Estimates for ideal, clean interfaces

| Formula | Method | Remark | Result |
|---|---|---|---|
| FeNi(100) on a B6O(01-12) substrate | ML-predicted r²SCAN+rVV10 | this method failed a lab check: work of separation | work per unit area to separate the interface into two free surfaces 3.46 J/m^2 |
| Cu(100) on a Cu2ZnSnS4(001) substrate | ML-predicted r²SCAN+rVV10 | this method failed a lab check: work of separation | work per unit area to separate the interface into two free surfaces 1.6 J/m^2 |
| Ag(111) on a cubic HfO2(110) substrate | ML-predicted r²SCAN+rVV10 | this method failed a lab check: work of separation | work per unit area to separate the interface into two free surfaces 0.87 J/m^2 |
| RuO2(100) on a NdSe(100) substrate | ML-predicted r²SCAN+rVV10 | - | work per unit area to separate the interface into two free surfaces 2.89 J/m^2 |
| TmTl(110) on a Zr3Ge(100) substrate | ML-predicted r²SCAN+rVV10 | - | work per unit area to separate the interface into two free surfaces 2.52 J/m^2 |
| Ca(001) on HfSi2(101) (C49 structure) | ML-predicted r²SCAN+rVV10 | this method has passed no lab check, and failed one on pairs that react | reversible work per unit area to separate the interface into two free surfaces 1.85 J/m^2 |
| Cu3NbSe4(110) on a Bi2S3(100) substrate | ML-predicted r²SCAN+rVV10 | - | work per unit area to separate the interface into two free surfaces 0.48 J/m^2 |
| Ag(111) on a NaNO3(10-11) substrate | ML-predicted r²SCAN+rVV10 | this method failed a lab check: work of separation | work per unit area to separate the interface into two free surfaces 0.34 J/m^2 |
| TmAu(111) on an Au(110) substrate | ML-predicted r²SCAN+rVV10 | - | work per unit area to separate the interface into two free surfaces 3.41 J/m^2 |
| HfTe2(0001) on a Sr3P2O8(0001) substrate | ML-predicted r²SCAN+rVV10 | this method failed a lab check: work of separation | work per unit area to separate the interface into two free surfaces 0.29 J/m^2 |
| Pbcn W2C(101) on I41/amd TbVO4(100) | ML-predicted r²SCAN+rVV10 | this method failed a lab check: work of separation | work per unit area to separate the interface into two free surfaces 2.15 J/m^2 |
| P41212 TeO2(110) on I41/a CaMoO4(112) | ML-predicted r²SCAN+rVV10 | - | work per unit area to separate the interface into two free surfaces 0.64 J/m^2 |
| P6/mmm YSi2(10-10) on Pm-3m CuAu3(100) | ML-predicted r²SCAN+rVV10 | - | work per unit area to separate the interface into two free surfaces 3.27 J/m^2 |
| Au(100) on a KBrO3(11-20) substrate | ML-predicted r²SCAN+rVV10 | this method failed a lab check: work of separation | work per unit area to separate the interface into two free surfaces 0.54 J/m^2 |
| P63/mmc MnAs(10-10) on Fm-3m DyH2(111) | ML-predicted r²SCAN+rVV10 | - | work per unit area to separate the interface into two free surfaces 1.53 J/m^2 |
| Th(110) on a RuP2(101) substrate | ML-predicted r²SCAN+rVV10 | this method failed a lab check: work of separation | work per unit area to separate the interface into two free surfaces 3.39 J/m^2 |
| RuAl(110) on a La2O2Te(102) substrate | ML-predicted r²SCAN+rVV10 | this method failed a lab check: work of separation | work per unit area to separate the interface into two free surfaces 1.13 J/m^2 |
| corundum-structured Ga2O3(11−20)–Sr(001) interface | ML-predicted r²SCAN+rVV10 | this method failed a lab check: a work of adhesion's change between two substrates | reversible work per unit area to separate the interface into two free surfaces 1.86 J/m^2 |
| V2AlC(0001) on a RbTbSe2(11-20) substrate | ML-predicted r²SCAN+rVV10 | this method failed a lab check: work of separation | work per unit area to separate the interface into two free surfaces 1.83 J/m^2 |
| LaAlO3(10−14)–Sc(0001) interface | ML-predicted r²SCAN+rVV10 | this method failed a lab check: a work of adhesion's change between two substrates | reversible work per unit area to separate the interface into two free surfaces 2.56 J/m^2 |
| Pm-3m RuAl(110) on R-3m Ba2NF(10-14) | ML-predicted r²SCAN+rVV10 | this method failed a lab check: work of separation | work per unit area to separate the interface into two free surfaces 1.46 J/m^2 |
| PtSi(100) on an Os(0001) substrate | ML-predicted r²SCAN+rVV10 | - | work per unit area to separate the interface into two free surfaces 4.06 J/m^2 |
| R-3 CaPtF6(01-12) on Pnma LaRhO3(110) | ML-predicted r²SCAN+rVV10 | - | work per unit area to separate the interface into two free surfaces 1.17 J/m^2 |
| Pm-3m LaZn(110) on Cmcm CaPtO3(110) | ML-predicted r²SCAN+rVV10 | this method failed a lab check: work of separation | work per unit area to separate the interface into two free surfaces 4.86 J/m^2 |
| TiSb2(101) on a CuAu(101) substrate | ML-predicted r²SCAN+rVV10 | - | work per unit area to separate the interface into two free surfaces 1.87 J/m^2 |
| HfW2(100) on a CdP2(100) substrate | ML-predicted r²SCAN+rVV10 | this method failed a lab check: work of separation | work per unit area to separate the interface into two free surfaces 3.32 J/m^2 |
| HfB2(10-11) on a Ti3O(0001) substrate | ML-predicted r²SCAN+rVV10 | - | work per unit area to separate the interface into two free surfaces 4.54 J/m^2 |
| MgPd(100) on a SrO(100) substrate | ML-predicted r²SCAN+rVV10 | this method failed a lab check: work of separation | work per unit area to separate the interface into two free surfaces 1.07 J/m^2 |
| Pm-3m SmRh(110) on C2/m In2Ge2O7(010) | ML-predicted r²SCAN+rVV10 | this method failed a lab check: work of separation | work per unit area to separate the interface into two free surfaces 2.85 J/m^2 |
| Pm-3m CuAu3(100) on Pnnm In4Se3(100) | ML-predicted r²SCAN+rVV10 | this method failed a lab check: work of separation | work per unit area to separate the interface into two free surfaces 1.49 J/m^2 |
| Pm-3m LuMg(100) on P6/mmm NbB2(0001) | ML-predicted r²SCAN+rVV10 | - | work per unit area to separate the interface into two free surfaces 4.69 J/m^2 |
| Au(100) on a hexagonal La(0001) substrate | ML-predicted r²SCAN+rVV10 | - | work per unit area to separate the interface into two free surfaces 3.22 J/m^2 |